Machine-learning estimates, not calculations

ML-estimated HSE06 predicts that the Lu_Hf–Ni_i pair in polar orthorhombic HfO2 (Pca21) has a binding energy (positive if they attract) (Lu_Hf(-1) + Ni_i(+4) → Lu_Hf–Ni_i(+3)) of 0.97 eV.
estimated HSE06 predicts that the Hf_Si–F_i pair in zinc-blende Si0.5Ge0.5 (ordered arrangement of the alloy atoms) has a binding energy (positive if they attract) (Fermi level at mid-gap) of 0.44 eV.
ML-HSE06 predicts that Mg on Si's site next to Ta on C's site in 4H-SiC (P63mc) has a binding energy (positive if they attract) (Mg_Si(-2) + Ta_C(+1) → Mg_Si–Ta_C(-1)) of 1.63 eV.
ML-predicted HSE06 predicts that the Cl_As–Be_i pair in GaAs has a binding energy (positive if they attract) (between neutral defects) of 0.9 eV.
estimated r2SCAN predicts that W migration by the interstitial mechanism in In2O3 (Ia-3) (bixbyite, charge +1) has a migration barrier of 1.45 eV.
ML-HSE06 gives the H_i–Na_i pair in alpha-quartz SiO2 (P3221) (remark: shallow levels aren't counted) a transition level above valence band (+2/0) of 3.68 eV.
ML-estimated HSE06 predicts that P on O's site next to Y on Ge's site in rutile GeO2 (P42/mnm) has a binding energy (positive if they attract) (P_O(-1) + Y_Ge(-1) → P_O–Y_Ge(-2)) of -0.73 eV.
ML-HSE06 predicts that the Sc_Zr–Si_Zr pair in monoclinic ordered Hf0.5Zr0.5O2 (Pc) (ordered arrangement of the alloy atoms) has a binding energy (positive if they attract) (Sc_Zr(0) + Si_Zr(+1) → Sc_Zr–Si_Zr(+1)) of 0.3 eV.
surrogate HSE06 predicts that the Te_O–Mn_i pair in baddeleyite (ZrO2) has a binding energy (positive if they attract) (Te_O(+2) + Mn_i(+3) → Te_O–Mn_i(+5)) of -0.51 eV.
ML-estimated HSE06 gives the Sr_Sn–F_i pair in cassiterite (SnO2) a binding energy (positive if they attract) (between neutral defects) of 1.3 eV.
ML-predicted HSE06 gives the I_O–Se_O pair in monoclinic Ga2O3 a binding energy (positive if they attract) (Fermi level at the host's own trapped hole's level) of -1.25 eV.
estimated HSE06 predicts that Sb on Zn's site next to interstitial F in wurtzite ZnO (P63mc) has a binding energy (positive if they attract) (between neutral defects) of 2.78 eV.
estimated HSE06 predicts that the In_Mo–Se_S pair in 2H-MoS2 (P63/mmc) has a binding energy (positive if they attract) (between neutral defects) of -0.03 eV.
estimated HSE06 predicts that Ga on N's site next to Li on Al's site in wurtzite AlN (P63mc) (remark: shallow levels aren't counted) has a transition level above valence band (-2/-3) of 5.08 eV.
ML-predicted HSE06 gives a cobalt interstitial next to a vanadium interstitial in Si a binding energy (positive if they attract) (Co_i(+1) + vanadium_i(0) → Co_i–vanadium_i(+1)) of 0.59 eV.
estimated HSE06 gives the N_O–Re_Mg pair in MgO a binding energy (positive if they attract) (N_O(-1) + Re_Mg(0) → N_O–Re_Mg(-1)) of 0.71 eV.
ML-predicted r2SCAN predicts that migration of the sulfur interstitial in ZnTe (q = -2) has a migration barrier of 1.22 eV.
estimated r2SCAN predicts that migration of the zirconium interstitial in GaN (q = +4) has a migration barrier of 1.68 eV.
ML-estimated HSE06 gives the Be_La–F_O pair in A-type La2O3 a binding energy (positive if they attract) (Be_La(+1) + F_O(+1) → Be_La–F_O(+2)) of 0.37 eV.
ML-estimated HSE06 predicts that the Al_Si–Sr_Si pair in beta-Si3N4 (remark: shallow levels aren't counted) has a transition level above valence band (0/-1) of 1.12 eV.
estimated HSE06 predicts that the In_Al–La_Al pair in α-Al2O3 (R-3c) has a binding energy (positive if they attract) (In_Al(-2) + La_Al(0) → In_Al–La_Al(-2)) of 0.55 eV.
ML-estimated HSE06 gives As on In's site next to interstitial Co in zinc-blende InP (F-43m) (remark: shallow levels aren't counted) a transition level above valence band (+2/+1) of 0.34 eV.
ML-estimated HSE06 predicts that the F_As–Sb_Ga pair in CuAu-type In0.5Ga0.5As (ordered arrangement of the alloy atoms) (remark: shallow levels aren't counted) has a transition level above valence band (+2/+1) of 0.45 eV.
surrogate HSE06 predicts that O on C's site next to Ru on C's site in C (Fd-3m) (remark: shallow levels aren't counted) has a transition level above valence band (+2/+1) of 1.11 eV.